Nb4CN2 in #10, (102) surface plane by an ML model of the study of adsorption in HSE06+D4 (starting from r2SCAN's structures) → adsorption energy of H by HSE06+D4 -1.0 eV
amorphous La2O3–SiO2–Al2O3–Sc2O3 (34.4 mol% La2O3, 47.3 mol% SiO2, 9.9 mol% Al2O3, 8.4 mol% Sc2O3) by an ML model of a learned potential → density 4.6 g/cm³